# Surrogate-model predictions for known or invented materials (not simulated directly)

Am8Zr4N9 (space group I4132) / ML-DFT-r2SCAN / formation energy from the elements -1.38 eV atom⁻¹
SrGa3Fe6Hg5Pd9 (space group Cmcm) / ML-DFT-r2SCAN / formation energy from the elements -0.23 eV atom⁻¹
Na10TaO11 (space group I41md) / ML-r²SCAN+rVV10 / formation energy from the elements -1.66 eV atom⁻¹
La2CuSn4Rh (space group Pm-3) / ML-DFT-r2SCAN / formation energy from the elements -0.66 eV atom⁻¹
In24Al7Pb (space group Imm2) / ML-DFT-r2SCAN / formation energy from the elements 0.08 eV atom⁻¹
K5Na3Ba4Mg4H24 (space group R3m) / ML-DFT-r2SCAN / formation energy from the elements -0.41 eV atom⁻¹
Ca3Al2Rh2Au (space group Immm) / ML-DFT-r2SCAN / formation energy from the elements -0.71 eV atom⁻¹
Nb2AuC (space group R-3m) / ML-DFT-r2SCAN / formation energy from the elements -0.46 eV atom⁻¹
CoTa8Mo3O32 (space group P1) / ML-DFT-r2SCAN / formation energy from the elements -2.58 eV atom⁻¹
Ba7Sb2Te4 (space group P1) / ML-r²SCAN+rVV10 / formation energy from the elements -1.77 eV atom⁻¹
Li2CuPSe4 (space group I-4) / ML-DFT-r2SCAN / formation energy from the elements -0.67 eV atom⁻¹
Pt3RuP3 (space group Pnma) / ML-DFT-r2SCAN / formation energy from the elements -0.50 eV atom⁻¹